Neural-network predictions for known or invented materials.

Crystal	Space group	Case	Theory	Remark	Result
NbS/4H-SiC(0001) Schottky contact	-	-	ML-r2SCAN with HSE06 band edges	this method failed a lab check	n-type barrier height 0.3 eV
tetragonal Sr25Zn3Si35Au7	#139	(001) slab	ML-RPBE	-	adsorption energy of atomic hydrogen at the GGA-RPBE level -0.2 eV
a-Pr2O3/InAs heterojunction	-	-	ML-r2SCAN with hybrid band edges	a learned potential made the glass; this method failed a lab check; 4f levels left out	electron injection barrier 3.0 eV
amorphous In88Ge6Ga6 oxide	-	-	ML-r2SCAN+rVV10	a learned potential made the glass	density (d) 6.7 g/cm^3
Zr2Pd/Si(001) Schottky contact, with W segregated at the interface	-	-	ML-r2SCAN with HSE06 band edges	this method failed a lab check	n-type barrier height 0.3 eV
VNb3	I4/mmm	Nb and V on each other's sites, charge: 0	ML-r²SCAN	-	close anti-site pair energy 0.1 eV
monoclinic LuBiO3 (lutetium bismuth oxide)	#15	nitrogen atom occupying an oxygen lattice site	ML-HSE	further charges may be stable	(0/-) thermodynamic transition level above the valence band edge 1.6 eV
tetragonal Rb4CdV5O15Cl	#75	-	ML-r²SCAN	-	εs 11
trigonal CaHf2Zn3O8 (calcium hafnium zinc oxide)	#147	-	ML-r2SCAN+rVV10	-	valence-band hole effective mass 3.2 mₑ
orthorhombic intermetallic NiAl2	#62	(100) slab	ML-r²SCAN	-	surface energy σ 1.7 J/m2
tetragonal Cu2MnInS4 (copper manganese indium sulfide)	#121	-	ML-r²SCAN	-	Drude plasma energy ħΩ_p 2.3 eV
Pt3Ir on a-HfSiO4, interfacial oxygen 4.5 nm⁻²	-	-	ML-r²SCAN	a learned potential made the glass; this method failed a lab check	WF_eff 6.2 eV